Estimates, from a fitted model

For each compound: ML-estimated bandgap [electron-volts]; ML-estimated bulk modulus [GPa]; ML-estimated Debye temperature θ_D [kelvins]
Pr0.1Gd0.9BrWO4 = 3.55 68 255
Ca0.75Zn0.25CrO4 = 2.40 76 400
Rb2SnBr5.4Sb0.6 [Fm-3m, cubic] = 1.48 14 129
Cs2KSb = 1.17 14 124
C6 Cr1 F12 N3 O12 = 3.20 11 235
Cl10 Mg5 Rb2 S2 Zn1 = 5.45 25 252
Bi1 Cl1 Se1 = 1.52 30 149
Bi2 Cd3 O9 Te1 = 2.61 110 311